Estimates from a network trained on simulations for possibly hypothetical materials (not simulated directly)

Calculations on Si-B-Al-Zn-O glass (cation ratio Si:B:Al:Zn = 50:38:6:6) with ML-r2SCAN with HSE06's shift (remark: a learned potential made the glass; this method failed a lab check) yield an estimated optical gap E_opt from Tauc extrapolation of 6.8 eV. Calculations on La-Ti-Ta-O glass (cation ratio La:Ti:Ta = 49:31:20) with ML-r2SCAN with HSE06's shift (remark: a learned potential made the glass; this method failed a lab check) yield an estimated optical gap E_opt from Tauc extrapolation of 4.6 eV. With ML-r2SCAN with HSE06's shift, we obtain for Ge20.2Al16.4Zr5.5O22N35.9 glass (remark: a learned potential made the glass; this method failed a lab check) an estimated optical gap E_opt from Tauc extrapolation of 3.5 eV. With ML-r2SCAN with HSE06's shift, we obtain for Zr-Y-Ba-Al-O glass (cation ratio Zr:Y:Ba:Al = 44:27:19:10) (remark: a learned potential made the glass; this method failed a lab check) an estimated optical gap E_opt from Tauc extrapolation of 5.3 eV.